Machine-learning estimates, not calculations

R-3m Bi4Se3(0001) on Pnnm NiSb2(110)
functional: ML-predicted r2SCAN+rVV10
ideal work of separation: 0.92 J m-2

HoS (100) (Fm-3m)/SrSnO3 (001) (Pnma) junction
functional: ML-predicted r2SCAN+rVV10
remark: this method failed a lab check: work of separation
ideal work of separation: 2.09 J m-2

V2GaC (10-10) (P63/mmc)/Ru2Si (010) (Pnma) junction
functional: ML-predicted r2SCAN+rVV10
ideal work of separation: 2.74 J m-2

Cmcm Pd3Te2(021) on I4/mmm Gd2BiO2(001)
functional: ML-predicted r2SCAN+rVV10
ideal work of separation: 2.45 J m-2

LiNbO2 (0001) (P63/mmc)/K3Sb (0001) (P63/mmc) junction
functional: ML-predicted r2SCAN+rVV10
ideal work of separation: 0.98 J m-2

Fm-3m Al(111) on Pmmn RuB2(001)
functional: ML-predicted r2SCAN+rVV10
ideal work of separation: 4.29 J m-2

YAg (110) (Pm-3m)/Co (110) (Fm-3m) junction
functional: ML-predicted r2SCAN+rVV10
ideal work of separation: 3.59 J m-2

HfB12 (100) (Fm-3m)/Ta3Al2C (100) (P4132) junction
functional: ML-predicted r2SCAN+rVV10
ideal work of separation: 5.13 J m-2

ScSb (100) (Fm-3m)/Cu2CdSnTe4 (001) (I-42m) junction
functional: ML-predicted r2SCAN+rVV10
remark: this method failed a lab check: work of separation
ideal work of separation: 0.56 J m-2

Hf2Si (211) (I4/mcm)/Ag (100) (Fm-3m) junction
functional: ML-predicted r2SCAN+rVV10
ideal work of separation: 2.64 J m-2

Al2O3 (01-12) (R-3c)/Sr2Ge (100) (Pnma) junction
functional: ML-predicted r2SCAN+rVV10
ideal work of separation: 1.01 J m-2

K2SO4 (001) (Pnma)/Cu3TaS4 (110) (P-43m) junction
functional: ML-predicted r2SCAN+rVV10
ideal work of separation: 0.69 J m-2

Pt3Te4 (0001) (R-3m)/NbN (10-12) (P-6m2) junction
functional: ML-predicted r2SCAN+rVV10
ideal work of separation: 2.09 J m-2

CuAu (110) (P4/mmm)/RuO2 (110) (P42/mnm) junction
functional: ML-predicted r2SCAN+rVV10
ideal work of separation: 1.59 J m-2

CoPt (100) (P4/mmm)/BiCuS2 (001) (Pnma) junction
functional: ML-predicted r2SCAN+rVV10
remark: this method failed a lab check: work of separation
ideal work of separation: 2.05 J m-2

Im-3m V(100) on P4/mmm CuAu(001)
functional: ML-predicted r2SCAN+rVV10
ideal work of separation: 4.75 J m-2

YIr2 (111) (Fd-3m)/Tl (0001) (P63/mmc) junction
functional: ML-predicted r2SCAN+rVV10
ideal work of separation: 2.3 J m-2

R-3m Bi(0001) on Pm-3m MgAu(100)
functional: ML-predicted r2SCAN+rVV10
ideal work of separation: 0.94 J m-2

Zr2Ni (211) (I4/mcm)/Ba2NF (10-14) (R-3m) junction
functional: ML-predicted r2SCAN+rVV10
remark: this method failed a lab check: work of separation
ideal work of separation: 1.62 J m-2

P63/mmc ZrNi3(10-10) on I4/mmm Gd2BiO2(001)
functional: ML-predicted r2SCAN+rVV10
ideal work of separation: 2.79 J m-2

Ta3AlC2 (0001) (P63/mmc)/BaAg2 (011) (Imma) junction
functional: ML-predicted r2SCAN+rVV10
ideal work of separation: 2.09 J m-2

Ni3B (010) (Pnma)/TaN (11-20) (P-6m2) junction
functional: ML-predicted r2SCAN+rVV10
ideal work of separation: 4.32 J m-2

Cmcm CaAg(001) on P4mm BaTiO3(110)
functional: ML-predicted r2SCAN+rVV10
remark: this method failed a lab check: work of separation
ideal work of separation: 1.56 J m-2

Pm-3m HfRu(110) on Fm-3m Mg2Ge(110)
functional: ML-predicted r2SCAN+rVV10
remark: this method failed a lab check: work of separation
ideal work of separation: 2.98 J m-2